# Predictions of a model fitted to DFT for materials that may not exist

ML-r2SCAN+rVV10 run on KPrO2 (0001) grown on InGaAs2 (100) [zincblende (110)], coincidence cell 2 (remark: this method failed a lab check) finished: interfacial work of separation = 0.25 J/m2
ML-r2SCAN+rVV10 run on Ti5Al2C3 (0001) grown on Sc2O2S (0001) (remark: this method failed a lab check) finished: interfacial work of separation = 2.30 J/m2
ML-r2SCAN+rVV10 run on F-43m BeS(110) on Pm-3m CsPbF3(110) (remark: this method failed a lab check) finished: interfacial work of separation = 0.60 J/m2
ML-r2SCAN+rVV10 run on monoclinic MoO2 (10-1) grown on VS4 (11-1) (remark: this method failed a lab check) finished: interfacial work of separation = 0.52 J/m2